Output of a DFT surrogate (not first-principles results):

| compound | space group | case | functional | result |
|---|---|---|---|---|
| K2PoI6 | P21/c | - | ML-r2SCAN+rVV10 | hole mass 2.18 m_e |
| monoclinic Ba3Mn2TaO9 | C2/m | - | ML-r2SCAN+U | hole mass 0.73 m_e |
| BaAlH5 | Pna21 | - | ML-r²SCAN | hole mass 1.08 m_e |
| Mn(SN4)(NH)·2H2O | P21/c | - | ML-r2SCAN+U+rVV10 | hole mass 8.5 m_e |
| hexagonal TlSbO3 | P6_322 | - | ML-r2SCAN+rVV10 | hole mass 0.86 m_e |
| orthorhombic NaMnO2 | Pmmn | - | ML-r2SCAN+U | hole mass 3.01 m_e |
| monoclinic CrRe2O8 | C2/m | - | ML-r2SCAN+U | hole mass 2.26 m_e |
| rhombohedral Mg4GeTe5 | R-3m | - | ML-r2SCAN+rVV10 | hole mass 0.50 m_e |
| tetragonal K3Mg2F7 | I4/mmm | - | ML-r²SCAN | hole mass 9.4 m_e |
| orthorhombic K7Mn4Tl8Cl24 | Ama2 | - | ML-r2SCAN+U+rVV10 | hole mass 4.9 m_e |
| monoclinic V6Zn3CrFeO22 | C2/m | - | ML-r²SCAN | hole mass 15.9 m_e |
| monoclinic LiAlSiTe4 | Pc | carriers: holes | ML-HSE06 with spin-orbit coupling where it matters, averaged at 300 K, over all directions | mean hole mass in HSE06 0.66 mₑ |
| triclinic Sr6Ni9O2S22 | P-1 | - | ML-r²SCAN | hole mass 5.9 m_e |
| C8H9CoNO6 | P-1 | - | ML-r²SCAN | hole mass 16.6 m_e |
| trigonal Tl2PuBr6 | P-31m | - | ML-r2SCAN+rVV10 | hole mass 1.37 m_e |
| triclinic C10F3Br2Cl2IN2 | P1 | - | ML-r2SCAN+rVV10 | hole mass 4.7 m_e |